# A fitted model's guesses for real and hypothetical materials (not calculations)

Q: What does ML-r²SCAN+rVV10 give for ThTe4 (P4/nbm) (remark: without LO-TO splitting)?
A: The highest phonon wavenumber at q = 0 (without LO–TO splitting) is 174 1/cm.

Q: What does ML-r2SCAN give for N8 Si1 Sr1 Zr2 (P2/m, No. 10) (remark: without LO-TO splitting)?
A: The highest phonon wavenumber at q = 0 (without LO–TO splitting) is 1646 1/cm.

Task: estimate the ML-r²SCAN+U result for O7 Si3 U1 (R-3, No. 148) (remark: without LO-TO splitting).
Answer: highest phonon wavenumber at q = 0 (without LO–TO splitting) 1095 1/cm

Q: What does ML-r²SCAN+U give for F6 Fe1 Li2 Na1 (Fm-3m, No. 225) (remark: without LO-TO splitting)?
A: The highest phonon wavenumber at q = 0 (without LO–TO splitting) is 571 1/cm.

Q: What does ML-r2SCAN give for Cu2 Se5 Sr2 U1 (C2/m, No. 12) (remark: without LO-TO splitting)?
A: The highest phonon wavenumber at q = 0 (without LO–TO splitting) is 212 1/cm.

Task: estimate the ML-r²SCAN0 result for CrGeO3(OH) (P21) (remark: without LO-TO splitting).
Answer: highest phonon wavenumber at q = 0 (without LO–TO splitting) 2890 1/cm

Q: What does ML-r²SCAN+U give for K2Mn(SeO4)2·2H2O (P-1, No. 2) (remark: without LO-TO splitting)?
A: The highest phonon wavenumber at q = 0 (without LO–TO splitting) is 3586 1/cm.

Q: What does ML-r²SCAN+rVV10 give for Al4 In1 P5 (Imm2, No. 44) (remark: without LO-TO splitting)?
A: The highest phonon wavenumber at q = 0 (without LO–TO splitting) is 461 1/cm.